Estimates, from a fitted model

Columns: ML-estimated enthalpy of formation [eV atom⁻¹]; ML-estimated point of fusion [kelvin]; ML-estimated Debye characteristic temperature [K]; ML-estimated bulk modulus [GPa]
PrRhS$_{3}$ -1.45, 1600, 336, 100
NaNbBr$_{6}$ -1.20, 630, 131, 12
TaN$_{0.8528}$C$_{0.0742}$ -1.13, 2800, 431, 330
OsLa$_{3}$ -0.22, 1200, 144, 43
FeSiAg2O4 -1.64, 1300, 291, 100
In3Co2 -0.03, 1100, 299, 110
BPd -0.20, 1500, 374, 210
Hf$_{3}$Ga$_{2}$ -0.49, 2000, 289, 130
Y$_{3}$Zn$_{22}$ (I4$_{1}$/amd) -0.30, 1200, 389, 90
Li5 Re1 S6 -1.05, 1000, 287, 34
BaAlSiO4F -3.56, 1800, 496, 100
CdSeO$_{4}$ -1.09, 1000, 308, 63
GeGa$_{2}$ -0.02, 460, 288, 63
ordered Cs$_{1.5}$K$_{0.5}$SeO$_{4}$ -1.66, 980, 208, 24
Mg6Cd3Se4S5 -1.31, 1500, 252, 55
BaMg$_{2}$F$_{6}$ -3.98, 1300, 412, 66
Cl6 Gd1 K1 Rb2 -2.43, 1000, 179, 18
Nb$_{7}$Co -0.04, 1900, 315, 190
RuSi2 -0.50, 1800, 600, 200
K$_{3}$CuSe$_{2}$ -1.12, 1000, 175, 20
Cr$_{2}$Mo$_{4}$O$_{11}$ -2.14, 1900, 588, 200
HoAl(BO$_{3}$)$_{2}$ (R$\bar{3}$) -3.28, 1700, 660, 180
Ce$_{2}$TaTi$_{4}$SbO$_{16}$ -3.20, 1800, 468, 150
WTe$_{3}$ -0.04, 1100, 139, 29